Machine-learning estimates, not calculations

ML-HSE06 gives the (Br_O–Re_Hf) defect complex in monoclinic hafnium oxide [P2₁/c] a binding energy (Br_O• + Re_Hf′′ -> (Br_O–Re_Hf)′, positive = bound) of 1.55 eV. estimated HSE06 gives the (In_Hf–Zn_Hf) defect complex in HZO [Pc] (an ordered alloy) a binding energy (EF at midgap, positive = bound) of -0.18 eV. surrogate HSE06 predicts that the (Mg_Zn–Ta_Zn) defect complex in zinc-blende ZnS has a binding energy (Mg_Zn× + Ta_Zn× -> (Mg_Zn–Ta_Zn)×, positive = bound) of 0.1 eV. ML-estimated HSE06 gives the (B_Mg–Nᵢ) defect complex in rock-salt magnesium oxide a binding energy (B_Mg• + Nᵢ••• -> (B_Mg–Nᵢ)••••, positive = bound) of 1.96 eV.